Surrogate-model predictions

## cubic In₂O₃, substitutional P on the In site next to substitutional C on the O site
estimated hybrid DFT (HSE06) results
remark: shallow levels aren't counted
ε(5+/4+) − E_v: 1.41 eV